Throughout this document, values are a machine-learned model's estimates of what the named functional would produce, not calculations or measurements. Some random noise has been added.

The ML-estimated HSE06 data give the binding energy (cost of moving the two defects far apart, all species neutral) for Bi occupying one O site next to one Mo atom in an interstitial position in BeO (P63mc) as 5.2 eV.
With exchange and correlation described by ML-estimated HSE06, the binding energy (drop in energy from two distant neutral defects to one neutral pair) for a pair of adjacent defects in SiGe comprising a single As atom replacing Ge and the Ni interstitial is 0.1 eV.
Applied to Pd on the Al sublattice and Sb substituting for Al on neighbouring sites in θ-Al2O3, ML-estimated HSE06 gives the neutral binding energy (referenced to the two isolated neutral defects, positive if pairing is favoured) as 1.7 eV.
The ML-estimated r2SCAN result for the relaxed separation work (lower of the values for leaving the impurity on the film or on the substrate) of the W(110)/B-ended CuAl2-type W2B(001) interface with Si at 14.6 atoms per nm² (remark: not checked against measurements) is 2.41 J/m2.
ML-estimated r2SCAN relaxed interfacial work of separation for In(101) in contact with rock salt-type TaN(110) across an interface containing 3.7 Cr atoms per square nanometre (remark: not checked against measurements): 2.2 J/m2.
The ML-estimated r2SCAN+rVV10 number for the interfacial work of separation of the Ta(110)/YTaO4(010) (M′-fergusonite structure) stack with 0.71 ML of Mn between the layers (remark: this method failed a lab check: a work of adhesion's change between two substrates) is about 1.50 J/m².
With ML-estimated HSE06, the pair binding energy (energy of the isolated neutral defects minus that of the neutral pair) for an interstitial B atom with substitutional Ag on the Si site as its nearest neighbour in SiGe (F-43m) is 2.3 eV.
Result for TiC(001) (rock salt structure) covered first with 1/2 ML of B and then with Tl(0001) (remark: not checked against measurements), ML-estimated r2SCAN level, relaxed work of separation (impurity left on the energetically preferred surface): 1.12 J/m².
The ML-estimated r2SCAN data give the dopant segregation energy (positive if the dopant prefers the semiconductor interior to every interface site) for the Se_Si substitutional defect at an interface site in the Ta/Si(110) stack (remark: an idealized interface) as -2.0 eV.
The predicted incremental binding energy (separate cluster and interstitial minus the combined complex, all neutral) for the defect in germanium made by adding interstitial Na to the vacancy-centred P3V cluster, using ML-estimated HSE06, is about 2.2 eV.
For the dopant segregation energy for a single Ge atom replacing Si at the Sb (arsenic type)/Si(001) interface (remark: an idealized interface), the ML-estimated r2SCAN value is about -0.1 eV.
Estimated binding energy (neutral pair relative to its separate neutral parts, positive if bound) for ZnTe containing Br occupying one Te site and the V_Zn defect as nearest neighbours (ML-estimated HSE06): about 1.8 eV.
Within the ML-estimated HSE06 approximation, the defect binding energy (pair and separate parts all uncharged, positive means bound) for one Si atom in place of a host S atom and substitutional Ni on the Mo site on neighbouring sites in monolayer MoS2 takes the value about 1.9 eV.
In the case of the Pt2Ge/Si(111) interface with an extra Al atom between lattice sites (remark: an idealized interface), the interface segregation energy (referenced to the dopant inside the semiconductor, negative if the best interface site attracts it) from ML-estimated r2SCAN is -2.97 eV.
The predicted neutral binding energy (referenced to the two isolated neutral defects, positive if pairing is favoured) for germanium containing one Zn atom in place of a host Ge atom and Ga occupying one Ge site as nearest neighbours, using ML-estimated HSE06, is 0.46 eV.
For the work of separation for the Ta(110)/Fe2P-type Pd2Si(10-11) interface after the addition of a sheet density of 5.9e14 S atoms per cm² (remark: not checked against measurements), the ML-estimated r2SCAN value is about 0.8 J/m².
